Surrogate-model predictions

- SiO2 (P3221), C migration by the interstitial mechanism, α-quartz, charge +2: ML-predicted r²SCAN migration barrier 1.93 eV
- wurtzite beryllium oxide, Ga_i diffusion, singly positive: surrogate r²SCAN migration barrier 0.82 eV
- θ-alumina (C2/m, monoclinic), F_O-Fe_i pair: ML-estimated HSE06 Eb for neutral defects (positive if bound) 0.8 eV
- 2H-tungsten diselenide, Hf_W-F_i pair: ML-HSE06 (remark: shallow levels aren't counted) ε(−1/−2) − Ev 0.68 eV
- monoclinic gallium oxide, Cu_Ga-N_O pair: estimated HSE06 Eb for (Cu_Ga-N_O)^× formed from Cu_Ga^× + N_O^× (positive if bound) 0.99 eV
- sphalerite (zinc sulfide), Si_Zn-W_Zn pair: estimated HSE06 (remark: shallow levels aren't counted) ε(+2/+1) − Ev 2.23 eV
- sinoite (disilicon dinitride oxide), Cl_N-K_i pair: ML-predicted HSE06 Eb for EF at the VBM (positive if bound) -1.14 eV
- cubic diamond (carbon), Br_C-Li_C pair: ML-predicted HSE06 (remark: shallow levels aren't counted) ε(0/−1) − Ev 2.95 eV